Approximate values from a learned model

[ML-r2SCAN with HSE06 band edges] AlGaN₂(101̄0) contacted by NiP (remark: this method failed a lab check): n-type Schottky barrier height = 1.6 eV
[ML-r2SCAN with HSE06 band edges] 6H-SiC(0001) contacted by NiSb₂ (remark: this method failed a lab check): n-type Schottky barrier height = 1.1 eV
[ML-r2SCAN with HSE06 band edges] GaN(0001̄) contacted by TiIr (remark: this method failed a lab check): n-type Schottky barrier height = 0.7 eV
[ML-r2SCAN with HSE06 band edges] O-terminated diamond(111) contacted by YIr₂ (remark: this method failed a lab check): n-type Schottky barrier height = 4.4 eV